Surrogate-model predictions

{"formula": "cubic TbHg(100) on orthorhombic GeAsSe(001)", "xc": "ML-r2SCAN+rVV10", "remark": "this method failed a lab check: work of separation", "work of interfacial separation [J m-2]": 2.78}
{"formula": "Ta(110) deposited on Al₂SiO₅(101)", "xc": "ML-r2SCAN+rVV10", "remark": "this method failed a lab check: a work of adhesion's change between two substrates", "work of separation (WoS) [J m-2]": 1.57}
{"formula": "Pnma NaMgF3(010) on F-43m CuCl(100)", "xc": "ML-r2SCAN+rVV10", "work of interfacial separation [J m-2]": 0.47}
{"formula": "monoclinic NbAs₂(201̄) on WC-type MoP(101̄0)", "xc": "ML-r2SCAN+rVV10", "work of interfacial separation [J m-2]": 1.69}
{"formula": "Fm-3m Ni(100) on I-42d CuInTe2(001)", "xc": "ML-r2SCAN+rVV10", "remark": "this method failed a lab check: work of separation", "work of interfacial separation [J m-2]": 2.26}
{"formula": "orthorhombic HfSi(001) on cubic ZnS(110)", "xc": "ML-r2SCAN+rVV10", "remark": "this method failed a lab check: work of separation", "work of interfacial separation [J m-2]": 1.25}
{"formula": "C2/m Ni3Sn4(001) on R-3m MoB2(10-11)", "xc": "ML-r2SCAN+rVV10", "work of interfacial separation [J m-2]": 3.3}
{"formula": "hexagonal Co(0001) on orthorhombic TiGe₂(001)", "xc": "ML-r2SCAN+rVV10", "work of interfacial separation [J m-2]": 3.83}
{"formula": "Sr(001) deposited on LaInO₃(001)", "xc": "ML-r2SCAN+rVV10", "remark": "this method failed a lab check: a work of adhesion's change between two substrates", "work of separation (WoS) [J m-2]": 1.82}
{"formula": "P4/nmm HfSiS(001) on Pm-3n V3Sb(111)", "xc": "ML-r2SCAN+rVV10", "work of interfacial separation [J m-2]": 1.82}
{"formula": "Fm-3m LaSe(100) on Fm-3m NaI(100)", "xc": "ML-r2SCAN+rVV10", "remark": "this method failed a lab check: work of separation", "work of interfacial separation [J m-2]": 0.78}
{"formula": "cubic LaPt₂(110) on orthorhombic Co₂Si(100)", "xc": "ML-r2SCAN+rVV10", "work of interfacial separation [J m-2]": 3.32}
{"formula": "P6/mmm AlB2(10-12) on Fm-3m ScSe(100)", "xc": "ML-r2SCAN+rVV10", "work of interfacial separation [J m-2]": 1.9}
{"formula": "cubic YSb(100) on tetragonal TaO₂(100)", "xc": "ML-r2SCAN+rVV10", "work of interfacial separation [J m-2]": 1.02}
{"formula": "tetragonal CoSn₂(101) on cubic Ir₃Ge₇(110)", "xc": "ML-r2SCAN+rVV10", "work of interfacial separation [J m-2]": 1.89}
{"formula": "scheelite CaWO₄(112) on hexagonal TlInS₂(0001)", "xc": "ML-r2SCAN+rVV10", "work of interfacial separation [J m-2]": 0.3}
{"formula": "cubic BaMoO₃(110) on cubic ZrO₂(110)", "xc": "ML-r2SCAN+rVV10", "remark": "this method failed a lab check: work of separation", "work of interfacial separation [J m-2]": 1.96}
{"formula": "tetragonal InBi(001) on FeB-type ZrGe(001)", "xc": "ML-r2SCAN+rVV10", "work of interfacial separation [J m-2]": 1.02}
{"formula": "tetragonal Pt₃Ge(112) on rhombohedral Bi(011̄2)", "xc": "ML-r2SCAN+rVV10", "work of interfacial separation [J m-2]": 1.9}
{"formula": "trigonal Ag₂F(101̄0) on cubic CuI(110)", "xc": "ML-r2SCAN+rVV10", "remark": "this method failed a lab check: work of separation", "work of interfacial separation [J m-2]": 0.58}
{"formula": "CaCu5-type YCo₅(0001) on rhombohedral B₁₃C₂(0001)", "xc": "ML-r2SCAN+rVV10", "work of interfacial separation [J m-2]": 4.18}
{"formula": "tetragonal BaMoO₄(101) on tetragonal ScVO₄(110)", "xc": "ML-r2SCAN+rVV10", "work of interfacial separation [J m-2]": 0.61}
{"formula": "hexagonal Pt₂B(0001) on orthorhombic BaPbO₃(110)", "xc": "ML-r2SCAN+rVV10", "remark": "this method failed a lab check: work of separation", "work of interfacial separation [J m-2]": 1.85}
{"formula": "tetragonal ZnGa₂Te₄(100) on tetragonal BaHfN₂(001)", "xc": "ML-r2SCAN+rVV10", "work of interfacial separation [J m-2]": 0.52}
{"formula": "hexagonal V₂AlC(0001) on hexagonal Cd(0001)", "xc": "ML-r2SCAN+rVV10", "work of interfacial separation [J m-2]": 3.1}
{"formula": "Al(001) deposited on ReB₂(112̄0)", "xc": "ML-r2SCAN+rVV10", "remark": "this method has passed no lab check, and failed one on pairs that react", "work of separation (WoS) [J m-2]": 3.81}
{"formula": "orthorhombic PtSi(101) on orthorhombic NbB(111)", "xc": "ML-r2SCAN+rVV10", "work of interfacial separation [J m-2]": 3.62}
{"formula": "Ba(110) deposited on CaMoO₄(001)", "xc": "ML-r2SCAN+rVV10", "remark": "this method failed a lab check: a work of adhesion's change between two substrates", "work of separation (WoS) [J m-2]": 0.99}
{"formula": "orthorhombic NiSi(011) on trigonal SrZn₂As₂(101̄1)", "xc": "ML-r2SCAN+rVV10", "remark": "this method failed a lab check: work of separation", "work of interfacial separation [J m-2]": 1.41}
{"formula": "B2 TbMg(111) on MAX-phase Ti₂AlN(0001)", "xc": "ML-r2SCAN+rVV10", "work of interfacial separation [J m-2]": 2.74}
{"formula": "cubic Cu₃Au(111) on hexagonal LaBr₃(101̄0)", "xc": "ML-r2SCAN+rVV10", "remark": "this method failed a lab check: work of separation", "work of interfacial separation [J m-2]": 0.44}
{"formula": "hexagonal AlB₂(101̄1) on bcc Na(100)", "xc": "ML-r2SCAN+rVV10", "work of interfacial separation [J m-2]": 1.19}